NiRuCl6 (R-3)
functional: ML-r2SCAN+U
effective mass of a hole (m*_h): 5 mₑ

KMg4(AsO4)3 (I-42d)
functional: ML-r²SCAN
effective mass of a hole (m*_h): 11 mₑ

Pb2TiO5 (Pbam)
functional: ML-r2SCAN+rVV10
effective mass of a hole (m*_h): 1.9 mₑ

Ca3Hf3WN8 (R-3m)
functional: ML-r²SCAN
effective mass of a hole (m*_h): 0.6 mₑ